Surrogate-model predictions for materials that may not exist:

* Y3Mg4Se8 (space group C2/m, no. 12): ML-r²SCAN reflectance (450 nm) 21.2 %
* Ba2CaGa2 (space group Cmmm): ML-r²SCAN reflectance (450 nm) 43.8 %
* Pd12CuTe3 (space group P4/mmm, no. 123): ML-r²SCAN reflectance (450 nm) 60.8 %
* ZrPtCd (space group Pnma): ML-r²SCAN reflectance (450 nm) 48.3 %
* Zn3Rh2Pd (space group Cmmm): ML-r²SCAN reflectance (450 nm) 51.7 %
* Ge2Ni3Al9 (space group Cmcm, no. 63): ML-r²SCAN reflectance (450 nm) 62.0 %
* TaV4B6 (space group Cmmm, no. 65): ML-r²SCAN reflectance (450 nm) 48.1 %
* Y5CrSe4 (space group I4/mmm, no. 139): ML-r²SCAN reflectance (450 nm) 27.7 %